None of the values below was calculated or measured; each is a machine-learned estimate of what the named method would yield. Some random noise has been added.

The ML-predicted HSE06 result for the pairwise binding energy of a single W interstitial paired with Br occupying one O site at nearest-neighbour distance in polar orthorhombic HfO2 (remark: all defects neutral) is -1.0 eV.
The ML-predicted HSE06 data give the pair dissociation energy (energy needed to split the neutral pair into isolated neutral defects) for substitutional Si on the O site with a single Si atom replacing O as its nearest neighbour in SrTiO3 as 0.6 eV.
With the ML-predicted HSE06 functional, the defect binding energy (pair and separate parts all uncharged, positive means bound) for Zr substituting for Hf and the Cu_i defect side by side in monoclinic HfO2 works out to 1.0 eV.
We consider Ni on the In sublattice next to a single Cu interstitial in InP, for which the ML-predicted HSE06 pair binding energy (energy of the isolated neutral defects minus that of the neutral pair) is 0.7 eV.
In ML-predicted HSE06, the pair stabilization energy (energy saved by combining two neutral defects into a neutral complex) associated with the first-neighbour pair formed by substitutional Ba on the Al site and C occupying one O site in Al2O3 (R-3c) is 1.7 eV.
The entry for the S interstitial trapped at a vacancy left by a missing O atom in rutile GeO2 (remark: all defects neutral) records the ML-predicted HSE06 defect-defect binding energy as 6.19 eV.
The ML-predicted HSE06 defect-pair binding energy (all species neutral, positive for attraction) for In at a site normally held by Ce adjacent to Pt on the Ce sublattice in CeO2 is 0.3 eV.
Question: For Se occupying one Te site next to the Br_Te substitutional defect in ZnTe (F-43m), what is the binding energy (drop in energy from two distant neutral defects to one neutral pair) in ML-predicted HSE06? Answer: 0.4 eV.
Our ML-predicted HSE06 estimate of the pair stabilization energy (energy saved by combining two neutral defects into a neutral complex) for the nearest-neighbour pair of an extra Mo atom between lattice sites and the Sc interstitial in Y2O3 is 1.04 eV.
Method: ML-predicted HSE06; property: pair binding energy (energy of the isolated neutral defects minus that of the neutral pair); structure: a defect pair in Sc2O3 with Sb at a site normally held by O next to the Se-on-O substitution; value: about 0.2 eV.
The ML-predicted HSE06 data give the binding energy (separated minus paired, all defects neutral) for the nearest-neighbour configuration of the Mo_In substitutional defect and Cr substituting for In in InP (F-43m) as -0.1 eV.
The ML-predicted HSE06 result for the pair stabilization energy (energy saved by combining two neutral defects into a neutral complex) of a pair of adjacent defects in α-Al2O3 comprising the Be_Al substitutional defect and one Pt atom in place of a host Al atom is 1.78 eV.
ML-predicted HSE06 puts the association energy (energy released on pairing, with all species neutral) for one P atom in place of a host O atom paired with interstitial Nb at nearest-neighbour distance in polar orthorhombic HfO2 at about 4.38 eV.
